| crystal | space group | case | method | defect formation energy [eV] |
|---|---|---|---|---|
| Mg3CrSe4 | Cmmm | neutral Cr vacancy, Cr-rich | ML-r²SCAN | -0.02 |
| Ca2PbGeTe4 | P1 | neutral vacancy on the Ge sublattice (V_Ge), Ge-rich growth conditions | ML-r²SCAN+rVV10 | 1.04 |